Surrogate-model predictions

1. magnesium(0001)/indium oxide (01−12) (corundum structure) interface: surrogate r2SCAN+rVV10 (remark: this method failed a lab check: a work of adhesion's change between two substrates) ideal work of separation (W_sep) 2.5 J m⁻²
2. cobalt aluminide (110)/lithium chloride (001) (rock salt type) interface: surrogate r2SCAN+rVV10 (remark: this method failed a lab check: a work of adhesion's change between two substrates) ideal work of separation (W_sep) 0.3 J m⁻²
3. film of titanium dioxide (100) (P4_2/mnm) on copper aluminum ditelluride (001): surrogate r2SCAN+rVV10 separation work 0.2 J m⁻²
4. beryllium(0001)/magnesium silicon nitride (100) (β-NaFeO2 type) interface: surrogate r2SCAN+rVV10 (remark: this method failed its lab check) ideal work of separation (W_sep) 1.7 J m⁻²